- melt-quenched amorphous (ZnO)0.77(ZrO2)0.16(B2O3)0.053(In2O3)0.016: ML-r2SCAN+rVV10 (remark: a learned potential made the glass) Young's modulus of elasticity 95 GPa
- melt-quenched amorphous Si32S33H35 (at.%, 2.530 g/cm3): ML-r2SCAN+rVV10 (remark: a learned potential made the glass) Young's modulus of elasticity 66 GPa
- a-Ti65Zr35 (at.%): ML-r2SCAN meta-GGA (remark: a learned potential made the glass; the modulus is about 15% above a fully relaxed glass's) Young's modulus of elasticity 75 GPa
- amorphous Ti91Al9 oxynitride with 35% N: ML-r2SCAN+rVV10 (remark: a learned potential made the glass) Young's modulus of elasticity 159 GPa
- melt-quenched amorphous Si0.98Al0.02O0.21N1.19: ML-r2SCAN+rVV10 (remark: a learned potential made the glass) Young's modulus of elasticity 237 GPa
- melt-quenched amorphous Ni8Ti4Te30S58 (at.%): ML-r2SCAN+rVV10 (remark: a learned potential made the glass) Young's modulus of elasticity 18.8 GPa
- amorphous Si73La18Al9 oxide: ML-r2SCAN+rVV10 (remark: a learned potential made the glass) Young's modulus of elasticity 68 GPa
- a-Fe64Co9Ge15B12 (at.%): ML-r2SCAN meta-GGA (remark: a learned potential made the glass; the modulus is about 15% above a fully relaxed glass's) Young's modulus of elasticity 141 GPa
- melt-quenched amorphous Si0.91B0.09O0.9N0.71: ML-r2SCAN+rVV10 (remark: a learned potential made the glass) Young's modulus of elasticity 138 GPa
- melt-quenched amorphous (ZrO2)0.62(BaO)0.29(HfO2)0.09: ML-r2SCAN+rVV10 (remark: a learned potential made the glass) Young's modulus of elasticity 90 GPa
- amorphous Zr40Si31Al29 oxide: ML-r2SCAN+rVV10 (remark: a learned potential made the glass) Young's modulus of elasticity 109 GPa
- melt-quenched amorphous (WO3)0.78(Al2O3)0.122(B2O3)0.098: ML-r2SCAN+rVV10 (remark: a learned potential made the glass) Young's modulus of elasticity 39.4 GPa
- amorphous Fe66Hf23Ge11 oxide: ML-r2SCAN+rVV10 (remark: a learned potential made the glass) Young's modulus of elasticity 106 GPa
- amorphous Cu58In34Ge8 oxide: ML-r2SCAN+rVV10 (remark: a learned potential made the glass) Young's modulus of elasticity 88 GPa
- melt-quenched amorphous (SrO)0.363(SiO2)0.275(ZrO2)0.264(Ta2O5)0.099: ML-r2SCAN+rVV10 (remark: a learned potential made the glass) Young's modulus of elasticity 76 GPa
- melt-quenched amorphous Si0.65B0.17Al0.09Y0.09O0.45N0.92: ML-r2SCAN+rVV10 (remark: a learned potential made the glass) Young's modulus of elasticity 169 GPa
- melt-quenched amorphous Mn57B43 (at.%): ML-r2SCAN meta-GGA (remark: a learned potential made the glass; the modulus is about 15% above a fully relaxed glass's) Young's modulus of elasticity 214 GPa
- melt-quenched amorphous Zr35Te40Se25 (at.%): ML-r2SCAN+rVV10 (remark: a learned potential made the glass) Young's modulus of elasticity 37.2 GPa
- melt-quenched amorphous Ta2O5–B2O3 (76 mol% Ta2O5, 24 mol% B2O3): ML-r2SCAN+rVV10 (remark: a learned potential made the glass) Young's modulus of elasticity 82 GPa
- melt-quenched amorphous Si0.62Te0.24Al0.14O1.05N0.59: ML-r2SCAN+rVV10 (remark: a learned potential made the glass) Young's modulus of elasticity 105 GPa
- amorphous Ta62Si29Ge9 oxide: ML-r2SCAN+rVV10 (remark: a learned potential made the glass) Young's modulus of elasticity 78 GPa
- amorphous Si61Y32Zr7 oxynitride with 34% N: ML-r2SCAN+rVV10 (remark: a learned potential made the glass) Young's modulus of elasticity 121 GPa
- amorphous Ta52Si28Ti20 oxide: ML-r2SCAN+rVV10 (remark: a learned potential made the glass) Young's modulus of elasticity 83 GPa
- a-Co69Zr6B4P21 (at.%): ML-r2SCAN meta-GGA (remark: a learned potential made the glass; the modulus is about 15% above a fully relaxed glass's) Young's modulus of elasticity 167 GPa